1. amorphous Nb0.44Ir0.35Al0.21: ML-r²SCAN (remark: a learned potential made the glass) mass density 11.38 g/cm3
2. amorphous Al0.51Hf0.34Zr0.15O1.745: ML-r2SCAN+rVV10 (remark: a learned potential made the glass) mass density 6.10 g/cm3